1. CuSe₂ (010) on a MgO (100) substrate, fit 2: ML-r²SCAN+rVV10 interface dipole Δ 0.33 eV
2. Cs2Np2CuAgTe6 (space group Cm): ML-r²SCAN+rVV10 predicted band gap including spin-orbit coupling 0.28 eV
3. triclinic Nb₆Cr₃Fe₃P₆O₃₈ (space group P1̄, no. 2): ML-r²SCAN+U shifted to the HSE06 gap optical birefringence (λ → ∞) 0.078
4. WNb4 (space group C2/m): ML-r2SCAN mean interband ε″ (800–2500 nm) 21.9
5. orthorhombic LaTcN₃ (space group Pma2, no. 28): ML-r2SCAN optical reflectivity R at 633 nm 37.5 %
6. tetragonal ordered Mg₀.₂₅Zn₀.₇₅Te (space group I4̄2m, no. 121), interstitial H (Hᵢ): ML-r²SCAN, against HSE06's band edges depth of the deepest CTL from the closest band edge 1.10 eV
7. ZnPd14Al (space group P4/mmm): ML-r2SCAN optical reflectivity R at 550 nm 66.8 %
8. monoclinic KEuP₃O₉ (space group P2₁/c, no. 14): ML-r2SCAN negative ratio of transverse to axial strain 0.265